| compound | space group | theory | result |
|---|---|---|---|
| B8LuSc5Al2O24 | P-1 | ML-r2SCAN meta-GGA | optical permittivity ε_opt 3.48 |
| Sr3LaH9 | Pnnm | ML-r2SCAN meta-GGA | high-frequency dielectric constant ε∞ (r2SCAN) 4.25 |
| CsIO2F2 | Pca21 | ML-HSE06 hybrid DFT | optical permittivity ε_opt 2.49 |
| RbPr(SO4)2 | P-1 | ML-r2SCAN meta-GGA | optical permittivity ε_opt 2.67 |
| SbO(AsO4) | P4/n | ML-r2SCAN meta-GGA | optical permittivity ε_opt 3.49 |
| Sr23HgGe8O40 | P2 | ML-r2SCAN meta-GGA | high-frequency dielectric constant ε∞ (r2SCAN) 3.40 |
| Mg3CdO4 | Cmmm | ML-r2SCANh | optical permittivity ε_opt 3.42 |
| ZrScO2(O2) | Cm | ML-r2SCAN meta-GGA | high-frequency dielectric constant ε∞ (r2SCAN) 4.70 |